Estimated by a model fitted to DFT

{"formula": "In (110) [I4/mmm] grown on LaTe (100) [Fm-3m]", "xc": "surrogate r²SCAN+rVV10", "interface separation energy [J m-2]": 1.26}
{"formula": "TiN (001)/CaZrO3 (001) stack", "xc": "surrogate r²SCAN+rVV10", "remark": "this method failed a lab check: a work of adhesion's change between two substrates", "work of interfacial separation per unit area [J m-2]": 1.25}
{"formula": "Ca (111)/B-ended NbB2 (0001) stack", "xc": "surrogate r²SCAN+rVV10", "remark": "this method has passed no lab check, and failed one on pairs that react", "work of interfacial separation per unit area [J m-2]": 3.19}
{"formula": "PtSi (011) [Pnma] grown on MoSi2 (001) [I4/mmm]", "xc": "surrogate r²SCAN+rVV10", "interface separation energy [J m-2]": 2.35}
{"formula": "CrB (111) [Cmcm] grown on AuBr (001) [P42/ncm]", "xc": "surrogate r²SCAN+rVV10", "remark": "this method failed a lab check: work of separation", "interface separation energy [J m-2]": 0.49}
{"formula": "MgAg (111) [Pm-3m] grown on Zr2Ni (101) [I4/mcm]", "xc": "surrogate r²SCAN+rVV10", "interface separation energy [J m-2]": 2.57}
{"formula": "Cu (110) [Fm-3m] grown on ScB2 (10-11) [P6/mmm]", "xc": "surrogate r²SCAN+rVV10", "interface separation energy [J m-2]": 3.13}
{"formula": "TiIr3 (100) [Pm-3m] grown on Ta2B (001) [I4/mcm]", "xc": "surrogate r²SCAN+rVV10", "interface separation energy [J m-2]": 6.18}
{"formula": "K2SnCl6 (110) [Fm-3m] grown on LaVO4 (001) [P21/c]", "xc": "surrogate r²SCAN+rVV10", "interface separation energy [J m-2]": 0.31}
{"formula": "PdCoO2 (0001) [R-3m] grown on Pt3Ge2 (001) [Pnma]", "xc": "surrogate r²SCAN+rVV10", "interface separation energy [J m-2]": 3.44}
{"formula": "Cmcm LaRh(001) on P63/mmc Tl(10-11)", "xc": "surrogate r²SCAN+rVV10", "interface separation energy [J m-2]": 1.64}
{"formula": "Fe3O4 (111) [Fd-3m] grown on Ge (110) [Fd-3m]", "xc": "surrogate r²SCAN+rVV10", "remark": "this method failed a lab check: work of separation", "interface separation energy [J m-2]": 1.31}
{"formula": "R-3m PtTe(0001) on P41212 TeO2(110)", "xc": "surrogate r²SCAN+rVV10", "remark": "this method failed a lab check: work of separation", "interface separation energy [J m-2]": 0.26}
{"formula": "Pd7Se4 (100) [P21212] grown on K (100) [Im-3m]", "xc": "surrogate r²SCAN+rVV10", "interface separation energy [J m-2]": 1.5}
{"formula": "PaIr3 (100) [Pm-3m] grown on BiS2 (10-1) [C2/m]", "xc": "surrogate r²SCAN+rVV10", "remark": "this method failed a lab check: work of separation", "interface separation energy [J m-2]": 3.24}
{"formula": "Fd-3m Si(100) on F-43m BeSe(100)", "xc": "surrogate r²SCAN+rVV10", "interface separation energy [J m-2]": 1.08}
{"formula": "P63/mmc Ta2AlC(0001) on Pm-3m CoGa(110)", "xc": "surrogate r²SCAN+rVV10", "interface separation energy [J m-2]": 4.73}
{"formula": "Im-3m Nb(100) on Pnma Pt2Ge3(001)", "xc": "surrogate r²SCAN+rVV10", "interface separation energy [J m-2]": 3.91}
{"formula": "Fd-3m LiGa(111) on Cmcm ZrSi2(021)", "xc": "surrogate r²SCAN+rVV10", "interface separation energy [J m-2]": 1.19}
{"formula": "TiGe2 (111) [Fddd] grown on Ni3Sn4 (100) [C2/m]", "xc": "surrogate r²SCAN+rVV10", "interface separation energy [J m-2]": 2.45}
{"formula": "Imma Zn2SnO4(011) [spinel (111)] on Fm-3m ZrO2(111)", "xc": "surrogate r²SCAN+rVV10", "interface separation energy [J m-2]": 2.59}
{"formula": "C (0001) [P63/mmc] grown on TbZn (100) [Pm-3m]", "xc": "surrogate r²SCAN+rVV10", "interface separation energy [J m-2]": 1.49}
{"formula": "Hf3Si2 (111) [P4/mbm] grown on NbRu (111) [P4/mmm]", "xc": "surrogate r²SCAN+rVV10", "interface separation energy [J m-2]": 4.46}
{"formula": "YSi2 (101) [I41/amd] grown on ScRh3 (100) [Pm-3m]", "xc": "surrogate r²SCAN+rVV10", "interface separation energy [J m-2]": 5.12}
{"formula": "Ni3Se2 (01-12) [R32] grown on LuPd (110) [Pm-3m]", "xc": "surrogate r²SCAN+rVV10", "interface separation energy [J m-2]": 2.06}
{"formula": "Pnma SnSe(100) on P42/mnm NiF2(100)", "xc": "surrogate r²SCAN+rVV10", "interface separation energy [J m-2]": 0.39}
{"formula": "Pm-3n W(100) on Pnma Co2Si(001)", "xc": "surrogate r²SCAN+rVV10", "interface separation energy [J m-2]": 5.51}
{"formula": "Ti (0001)/InTaO4 (010) stack", "xc": "surrogate r²SCAN+rVV10", "remark": "this method failed a lab check: a work of adhesion's change between two substrates", "work of interfacial separation per unit area [J m-2]": 3.83}
{"formula": "Cd (10-11) [P63/mmc] grown on YPt2 (110) [Fd-3m]", "xc": "surrogate r²SCAN+rVV10", "interface separation energy [J m-2]": 2.58}
{"formula": "PdSi (101) [Pnma] grown on KHgF3 (110) [Pm-3m]", "xc": "surrogate r²SCAN+rVV10", "remark": "this method failed a lab check: work of separation", "interface separation energy [J m-2]": 1.6}
{"formula": "Fe2B (211) [I4/mcm] grown on Nb3Au (100) [Pm-3n]", "xc": "surrogate r²SCAN+rVV10", "interface separation energy [J m-2]": 4.05}
{"formula": "NbSi2 (10-11) [P6222] grown on Pb (100) [Fm-3m]", "xc": "surrogate r²SCAN+rVV10", "interface separation energy [J m-2]": 1.53}